Estimated by a model fitted to DFT

At the surrogate HSE06 level, substitutional Zn on the Ga site in the first coordination shell of the O interstitial in β-Ga2O3 shows a binding energy with the Fermi level at mid-gap of 0.18 eV.

According to ML-HSE06, Ti on Sn's site next to interstitial Sn in rutile SnO2 (space group P42/mnm) has an energy released by the reaction Ti_Sn(0) + Sn_i(+4) → Ti_Sn–Sn_i(+4) of 1.2 eV.

At the surrogate HSE06 level, Mo occupying one C site directly beside a single Si vacancy in 4H-SiC (space group P63mc) (remark: shallow levels aren't counted) shows a 0/-1 level relative to the VBM of 1.93 eV.

According to ML-predicted HSE06, substitutional Ge on the Hf sublattice paired with Se on the O site in HfZrO4 (space group Pc) (an ordered alloy) has an equilibrium binding energy at the conduction band's bottom of 0.65 eV.

According to ML-estimated HSE06, the nearest-neighbour pair of N on the O sublattice and Se at a site normally held by O in HfO2 (space group Pca21) (remark: shallow levels aren't counted) has a distance of the +3/+1 level below the conduction band of 4.25 eV.

According to ML-HSE06, the +5 state of As_int in Y2O3 (space group Ia-3) (bixbyite) has a diffusion barrier of 2.22 eV.

At the ML-estimated HSE06 level, the F_N-F_N complex in h-BN shows a binding energy (positive if they attract) (Fermi level at the conduction band's bottom) of 1.26 eV.

At the ML-estimated r2SCAN level, the +6 state of interstitial Mo atoms in Al2O3 (space group R-3c) (corundum) shows a hopping barrier for long-range diffusion of 4.88 eV.